Surrogate-model predictions

Q: What does ML-r2SCAN+rVV10 give for a HfSi(110) (Pnma)/TlErS2(0001) (R-3m) junction (remark: this method failed a lab check: work of separation)?
A: The separation work is 0.76 J/m².

Task: estimate the ML-r2SCAN+rVV10 result for Pnnm NiSb2(010) on Im-3m K(100).
Answer: separation work 1.21 J/m²

Task: estimate the ML-r2SCAN+rVV10 result for P4/mmm CoPt(100) on F-43m CdS(111)B (remark: this method failed a lab check: work of separation).
Answer: separation work 2.1 J/m²

Task: estimate the ML-r2SCAN+rVV10 result for Pt3Sn(111) on Ti-ended Ti2AlN(0001) (211 MAX structure) (remark: this method has passed no lab check, and failed one on pairs that react).
Answer: ideal work of separation (W_sep) 5.1 J/m²